# Approximate values from a learned model for materials that may not exist (not calculations)

hexagonal Ba<sub>3</sub>La<sub>2</sub>Sb<sub>4</sub> (P6<sub>3</sub>/mcm), (0001)-oriented surface
functional: ML-DFT (r2SCAN)
WF: 1.9 eV

melt-quenched amorphous Ga<sub>0.47</sub>Sn<sub>0.27</sub>In<sub>0.26</sub>O<sub>x</sub>
functional: ML-r²SCAN+rVV10
remark: a learned potential made the glass
Young's modulus E: 120 GPa

interface of In<sub>x</sub>Ga<sub>1−x</sub>P (x = 0.625) with In<sub>0.6875</sub>Ga<sub>0.3125</sub>As<sub>0.75</sub>Sb<sub>0.25</sub> on In<sub>0.625</sub>Ga<sub>0.375</sub>P(001)
functional: ML-HSE06+SOC
remark: this method failed a lab check
VBO (In<sub>0.625</sub>Ga<sub>0.375</sub>P − In<sub>0.6875</sub>Ga<sub>0.3125</sub>As<sub>0.75</sub>Sb<sub>0.25</sub>): -1.0 eV

tetragonal YBi<sub>2</sub>O<sub>4</sub>Br (P4/mmm)
functional: ML-DFT (r2SCAN)
static k value: 24

trigonal Ba<sub>5</sub>Ta<sub>4</sub>O<sub>15</sub> (P-3m1), Va<sub>Ba</sub> migration, ion charge: 2, path: the easiest
functional: ML-HSE06 on a learned potential's paths
migration barrier E<sub>m</sub>: 1.0 eV

interface of PbTiO<sub>3</sub> with BiScO<sub>3</sub> on KTaO<sub>3</sub>(001)
functional: an ML model of a dielectric-dependent hybrid+SOC
remark: this method failed a lab check
VBO (PbTiO<sub>3</sub> − BiScO<sub>3</sub>): 0.2 eV

cubic TlCl(100) grown on hexagonal MoSe<sub>2</sub>(0001)
functional: ML-r²SCAN+rVV10
remark: this method failed a lab check
ideal work of separation: 0.3 J/m²

orthorhombic SrCO<sub>3</sub>(100)/tetragonal SnO<sub>2</sub>(101) interface
functional: ML-r²SCAN+rVV10 with HSE06 band edges
VBO (SrCO<sub>3</sub> − SnO<sub>2</sub>): 0.0 eV

tetragonal Ge<sub>2</sub>Ru (I4/mmm), (001)-oriented surface
functional: ML-DFT (r2SCAN)
surface formation energy: 0.9 J/m²

Sr3MnSi2O8 (C2/c)
functional: ML-hybrid DFT (HSE06)
estimated electronic band gap: 4.7 eV

monoclinic ordered Ba<sub>0.5</sub>Ca<sub>0.5</sub>Br<sub>2</sub> (C2/c)
functional: ML-hybrid DFT (HSE06)
estimated electronic band gap: 5.6 eV

monoclinic ThAl<sub>6</sub>Ge<sub>4</sub> (P2<sub>1</sub>/m), (011)-oriented surface
functional: ML-DFT (r2SCAN)
WF: 4.1 eV

monoclinic Zr<sub>4</sub>V<sub>7</sub>C<sub>9</sub> (Cm)
functional: ML-DFT (r2SCAN)
modulus of rigidity: 152 GPa

orthorhombic Pb<sub>6</sub>GeO<sub>8</sub> (Cmmm), (111)-oriented surface
functional: ML-DFT (r2SCAN)
surface formation energy: 0.3 J/m²

tetragonal La<sub>2</sub>Mg (I4/mmm)
functional: ML-DFT (r2SCAN)
estimated electronic band gap: 0.0 eV

rhombohedral Ca<sub>2</sub>YAl<sub>9</sub> (R-3m)
functional: ML-DFT (r2SCAN)
estimated electronic band gap: 0.0 eV